Rough figures, taken from calculations and perturbed at random.

Property: (0/1-) thermodynamic transition level below the conduction band edge; system: a Zn–vacancy defect pair (Zn_Ga–V_In) in ZnGaInO4 (P2/m, an ordered alloy) (remark: Zn_Ga–v_In(0) can rearrange into a lower defect; the host may rearrange around Zn_Ga–v_In(0); the host may rearrange around Zn_Ga–v_In(-1); Zn_Ga–v_In can rearrange into a lower defect); approximate HSE06 value: about 1.93 eV.
The approximate r²SCAN number for the bulk-to-interface segregation energy ΔE_seg (GaAs bulk reference) of interstitial H at the GaAs/Ge(001) interface (0.78×10¹⁴ per cm²) (remark: another sort of site lies lower) is about -0.53 eV.
Approximate r²SCAN predicts the migration barrier for 3D diffusion for Cl migration by the interstitial mechanism in Ge (Fd-3m, diamond-cubic, charge +1) to be about 1.24 eV.
The approximate HSE06 value of the (1+/0) thermodynamic transition level above the valence band edge for a Ga–Sn defect pair (Ga_As–Sn_Ga) in zinc blende GaAs (F-43m) (remark: Ga_As–Sn_Ga(+1) can rearrange into a lower defect; Ga_As–Sn_Ga(0) can rearrange into a lower defect) is about 0.48 eV.
Approximate HSE06 predicts the (4+/3+) thermodynamic transition level below the conduction band edge for Hf on Al's site next to a vacancy of N in wurtzite AlN (P63mc) (remark: Hf_Al–v_N(+4) may not be converged; at or just beyond a band edge in HSE06) to be 5.49 eV.
Going by approximate r²SCAN, the migration energy for two-dimensional diffusion in the (0 0 1) plane for K_i diffusion in hexagonal BN (P6_3/mmc, singly positive) should be about 0.0 eV.
The short answer is that the approximate r²SCAN interfacial segregation energy (Si bulk reference) for interstitial Cu at the Si0.5Ge0.5/Si(110) interface (1.19×10¹⁴ per cm²) (remark: the alloy is an ordered stand-in) is 0.0 eV.
What does approximate r2SCAN (Ansatz, on VASP's structure) give for the electron barrier height shift of a substitutional phosphorus dopant at the a-Ti0.50(Si,Ge)0.50-on-Si0.5Ge0.5 contact (wide sample 10, atomic layer 3, Si site 1, neighbouring atoms: 1 Ge and 3 Si)? about -0.3 eV.
For the binding energy of the complex (neutral defects, energy released on pairing) of a Ta–H defect pair (Ta_Hf–H_i) in monoclinic HfO2, approximate HSE06 yields 2.2 eV.
Checked the approximate r²SCAN interfacial segregation energy (Ge bulk reference) for H as an interstitial at the interface of Ge on Si(111) (1.95×10¹⁴ per cm²) and got about -0.1 eV.
